Task: estimate the ML-r2SCAN meta-GGA result for YbMg2Nb6O11 in P-3m1.
Answer: shear modulus 97 GPa

Q: What does ML-r2SCAN meta-GGA give for Nb3Ge3N in Cmcm?
A: The shear modulus is 86 GPa.

Task: estimate the ML-r2SCAN meta-GGA result for La2Pd6As3 in P-62m.
Answer: shear modulus 38.8 GPa

Q: What does ML-r2SCAN+rVV10 give for La2Yb2Te5 in C2/m?
A: The shear modulus is 21.4 GPa.